Provenance: each value below was estimated by a machine-learned model emulating the named method, and none was calculated or measured. Some random noise has been added.

Estimated segregation energy (best interface site versus semiconductor bulk, negative values favour pile-up) for the NiGe (MnP type)/Si(110) heterointerface hosting a single manganese interstitial (remark: an idealized interface) (ML-r²SCAN): -2.11 eV.
We consider an interstitial palladium atom at the interface of SiGe(001) with an overlayer of Nb₅Si₃ (remark: an idealized interface), for which the ML-r²SCAN best-site segregation energy is about -1.6 eV.
The ML-r²SCAN segregation energy (minimum dopant energy over interface sites minus its energy within the semiconductor) for a single chromium interstitial at the plane of contact between amorphous Al₂Ti₂O₇ and Si(001) (remark: an idealized interface; a learned potential made the glass) is about -0.3 eV.
With exchange and correlation described by ML-r²SCAN, the best-site segregation energy for a substitutional beryllium atom placed at the ErSi-on-Si(110) interface (remark: an idealized interface) is -2.2 eV.
Evaluating the dopant segregation energy for an extra nitrogen atom between lattice sites at the interface between ZrSi₂ and Ge(110) (remark: an idealized interface) with ML-r²SCAN gives -3.13 eV.
